ML estimates (not simulated directly).

ML-r2SCAN+rVV10 predicts that NaSn<sub>3</sub>AsS<sub>5</sub> (R3m) has a hole eff. mass (ab plane) of 1.15 m0.